Estimates for ideal, clean interfaces

* bismuth oxybromide (001)/cubic zinc sulfide (110) junction: estimated r²SCAN+rVV10 work of separation 0.2 J/m²
* potassium hexachlorostannate (110)/gadolinium scandate (001) junction: estimated r²SCAN+rVV10 work of separation 1.2 J/m²
* iridium(100)/Ba₄Sb₂O(101) junction: estimated r²SCAN+rVV10 (remark: this method failed a lab check: work of separation) work of separation 2.2 J/m²
* TiIr₃(110)/ruthenium dioxide (100) junction: estimated r²SCAN+rVV10 work of separation 3.4 J/m²